Estimates for ideal, clean interfaces

{"compound": "HfMo2(100) (Fd-3m)/Cu2CdSnS4(001) (I-42m)", "method": "ML-predicted r²SCAN+rVV10", "remark": "this method failed a lab check: work of separation", "separation work [J/m^2]": 3.65}
{"compound": "P-421c Pd4S(100) on P-43m Cu3TaSe4(110)", "method": "ML-predicted r²SCAN+rVV10", "remark": "this method failed a lab check: work of separation", "separation work [J/m^2]": 1.54}
{"compound": "MgAg(110) (Pm-3m)/Th(100) (Fm-3m)", "method": "ML-predicted r²SCAN+rVV10", "separation work [J/m^2]": 1.9}
{"compound": "LuIr2(110) (Fd-3m)/TaC(100) (Fm-3m)", "method": "ML-predicted r²SCAN+rVV10", "separation work [J/m^2]": 3.34}
{"compound": "Y5Si3(10-10) (P6_3/mcm)/Pt2Ge3(100) (Pnma)", "method": "ML-predicted r²SCAN+rVV10", "separation work [J/m^2]": 3.44}
{"compound": "Pt(100) (Fm-3m)/NaInSe2(10-14) (R-3m)", "method": "ML-predicted r²SCAN+rVV10", "remark": "this method failed a lab check: work of separation", "separation work [J/m^2]": 1.76}
{"compound": "Cmcm TiSi2(010) on P-421m BaS3(001)", "method": "ML-predicted r²SCAN+rVV10", "remark": "this method failed a lab check: work of separation", "separation work [J/m^2]": 2.35}
{"compound": "Cs2PtCl6(111) (Fm-3m)/RbErS2(0001) (R-3m)", "method": "ML-predicted r²SCAN+rVV10", "separation work [J/m^2]": 0.33}
{"compound": "Im-3m Fe(111) on Fm-3m Co(110)", "method": "ML-predicted r²SCAN+rVV10", "separation work [J/m^2]": 5.35}
{"compound": "MoO2(010) (P2_1/c)/Ba5Ta4O15(0001) (P-3m1)", "method": "ML-predicted r²SCAN+rVV10", "remark": "this method failed a lab check: work of separation", "separation work [J/m^2]": 0.54}
{"compound": "Nb2AlC(0001) (P6_3/mmc)/PbBr2(001) (Pnma)", "method": "ML-predicted r²SCAN+rVV10", "remark": "this method failed a lab check: work of separation", "separation work [J/m^2]": 1.88}
{"compound": "Ag(111) on Ti-ended CaTiO3(010) (orthorhombic perovskite structure)", "method": "ML-predicted r²SCAN+rVV10", "remark": "this method failed a lab check: a work of adhesion's change between two substrates", "ideal work of separation (W_sep) [J/m^2]": 0.8}
{"compound": "I4/mcm Ta2Ni(110) on Fm-3m SrS(100)", "method": "ML-predicted r²SCAN+rVV10", "remark": "this method failed a lab check: work of separation", "separation work [J/m^2]": 1.83}
{"compound": "TaTe4(100) (P4/mcc)/ZrH2(101) (I4/mmm)", "method": "ML-predicted r²SCAN+rVV10", "separation work [J/m^2]": 0.95}
{"compound": "SnSe2(0001) (P-3m1)/GaP(111)B (F-43m)", "method": "ML-predicted r²SCAN+rVV10", "separation work [J/m^2]": 0.47}
{"compound": "KO(110) (Cmce)/ThSiO4(100) (I4_1/amd)", "method": "ML-predicted r²SCAN+rVV10", "separation work [J/m^2]": 1.23}
{"compound": "Co2MnAl(110) (Fm-3m)/YGa2(10-11) (P6/mmm)", "method": "ML-predicted r²SCAN+rVV10", "separation work [J/m^2]": 2.88}
{"compound": "Ir2Si(001) (Pnma)/HfRu(111) (Pm-3m)", "method": "ML-predicted r²SCAN+rVV10", "separation work [J/m^2]": 4.79}